Approximate values: calculated results with some random noise added.

Approximate r2SCAN migration barrier for 3D diffusion for P migration by the interstitial mechanism in GeO2 (P3121, α-quartz, charge -1) (remark: In r2SCAN a form with the displaced host atom further from the guest, or the host further rearranged, lies up to 0.3 eV below the lowest compact form): about 2.2 eV.
When Ga migration by the interstitial mechanism in Y2O3 (Ia-3, bixbyite, charge +3) is treated with approximate r2SCAN, the migration barrier for 3D diffusion is about 1.3 eV.
The entry for diffusion of the Nb_W-Va_W complex in bcc W (Im-3m) records the approximate r2SCAN migration barrier for 3D diffusion as 1.68 eV.
The migration barrier for 3D diffusion that approximate r2SCAN assigns to Au interstitial migration in cuprite Cu2O (Pn-3m, q=+1) (remark: The lowest form's or the saddle's largest moves, in the smaller cell and then in HSE06, add up to over 0.8 Å, so HSE06's value is less sure) is about 0.6 eV.
The migration energy (Em) parallel to [1 0 0] that approximate HSE06 assigns to F migration by the interstitial mechanism in HfSiO4 (I41/amd, zircon-type, charge +1) is about 2.31 eV.
System: Ge interstitial migration in rutile TiO2 (P42/mnm, q=+4) (remark: The test that the top is a first-order saddle didn't settle); functional: approximate r2SCAN; migration energy (Em) parallel to [0 0 1]: 0.30 eV.
We report the approximate r2SCAN migration barrier for 3D diffusion for La interstitial migration in garnet Y3Al5O12 (Ia-3d, q=+3) (remark: r2SCAN's barrier changed by -0.34 eV from the smaller supercell to the larger, so it may not be converged in the cell's size; In r2SCAN a form with the displaced host atom further from the guest, or the host further rearranged, lies up to 0.4 eV below the lowest compact form) as 1.87 eV.
Note that the approximate HSE06 migration energy (Em) parallel to [1 0 0] for Ti migration by the interstitial mechanism in HfZrO4 (Pc, ordered ferroelectric, charge +2, unpaired electrons: 2) (remark: r2SCAN's barrier changed by +0.37 eV from the smaller supercell to the larger, so it may not be converged in the cell's size; If the spin changes on the way, to 0 unpaired electrons, the barrier in r2SCAN could be as low as 2.49 eV; If the spin changes on the way, to 0 unpaired electrons, the barrier in HSE06 could be as low as 2.69 eV) is 3.07 eV.
According to approximate HSE06, the migration energy (Em) parallel to [0 1 0] for Na interstitial migration in θ-Al2O3 (C2/m, q=+1) equals about 0.07 eV.
For diffusion of the Ti_Pt-Va_Pt complex in fcc Pt (Fm-3m) (remark: The lowest form has the vacancy as far from the guest as the definition allows, so they may repel, and be kept together only by the definition), the migration barrier for 3D diffusion at the approximate r2SCAN level of theory is about 1.6 eV.
With the approximate r2SCAN functional, the migration barrier for 3D diffusion for Ti migration by the vacancy mechanism in GaSb (F-43m, zinc-blende, on Ga's site, paired with a vacancy of Ga, charge -2) works out to about 1.40 eV.
